Estimates from a network trained on simulations for known or invented materials

Within ML-HSE, K₃Rb₆In₃Se₅S₄ [C2/m] is found to have a predicted band gap of 2.87 eV.

La₃RuAg [Pnma] was studied in ML-HSE, where its predicted band gap equals 0.00 eV.

Within ML-HSE, ZnMnCr4S8 [F-43m] is found to have a predicted band gap of 2.09 eV.

Within ML-evGW0, Cs3Mg2Br7 [I4/mmm] is found to have a predicted band gap of 6.57 eV.

Ba₇Ca₇YBr₇N₈ [R-3] was studied in ML-HSE, where its predicted band gap equals 2.54 eV.

Bi₄(P₂S₆)₃ [P2₁/c] was studied in ML-DD-RSH-CAM with spin-orbit coupling, where its predicted band gap equals 2.66 eV.

Cs₂AlF₅ [Pmn2₁] was studied in ML-HSE, where its predicted band gap equals 8.52 eV.

Rb₃POS₃ [Cmc2₁] was studied in ML-HSE, where its predicted band gap equals 4.00 eV.

Within ML-evGW0, Na₆OSe₂ [P-3m1] is found to have a predicted band gap of 3.77 eV.

Within ML-DD-r2SCANH with spin-orbit coupling, Sr₂Zn₃₅P₂S₃₄O₇ [R3m] is found to have a predicted band gap of 2.30 eV.

C₉H₁₀ClZnNO₃P [P-1] was studied in ML-HSE, where its predicted band gap equals 4.19 eV.

Within ML-HSE, Y₄AlSe₂ [R-3m] is found to have a predicted band gap of 0.00 eV.

CaPtTeO₆ [P4₂nm] was studied in ML-HSE, where its predicted band gap equals 2.38 eV.

Within ML-HSE, Ag₃ScSe₄ [Pmn2₁] is found to have a predicted band gap of 0.00 eV.

Li2WO4·H2O [P21] was studied in ML-HSE, where its predicted band gap equals 6.89 eV.

Within ML-HSE, CaCu₇O₁₂ [Im-3] is found to have a predicted band gap of 0.08 eV.

CsTl3Cl4 [Cmmm] was studied in ML-HSE, where its predicted band gap equals 3.45 eV.

Within ML-HSE, TlCd₂AuS₄ [I4/m] is found to have a predicted band gap of 1.00 eV.

Within ML-HSE, Cs₆Cd₄Te₄S₃ [P-4m2] is found to have a predicted band gap of 2.11 eV.

KAlBi [P21/c] was studied in ML-HSE06+D3, where its predicted band gap equals 0.73 eV.

Zr₂Ir₃Pt₃ [P4mm] was studied in ML-HSE, where its predicted band gap equals 0.00 eV.

Within ML-HSE, La₃Si₂O₈Cl [C2/c] is found to have a predicted band gap of 6.59 eV.

Within ML-HSE, KNa₂InBi₂Se₆ [C2/m] is found to have a predicted band gap of 1.85 eV.

C₁₂H₉Br₃N₂Zn [P-1] was studied in ML-HSE, where its predicted band gap equals 3.10 eV.